Surrogate-model predictions

We ran estimated r2SCAN+rVV10 on a film of hexagonal Al$_5$C$_3$N(0001) on hexagonal PbI$_2$(0001) and found that its work per unit area to separate the interface into two free surfaces is 0.25 J/m2. When a film of cubic ThTe(111) on rhombohedral Sb$_2$Te$_3$(0001) is calculated with estimated r2SCAN+rVV10 (remark: this method failed a lab check: work of separation), the work per unit area to separate the interface into two free surfaces is 2.24 J/m2. When the Ca(001)/Ga-ended Ti$_2$GaC(0001) (211 MAX structure) interface is calculated with estimated r2SCAN+rVV10 (remark: this method has passed no lab check, and failed one on pairs that react), the reversible work per unit area to separate the interface into two free surfaces is 1.94 J/m2. We ran estimated r2SCAN+rVV10 on a film of cubic Fe$_3$Si(111) on cubic Rh(111) and found that its work per unit area to separate the interface into two free surfaces is 4.67 J/m2.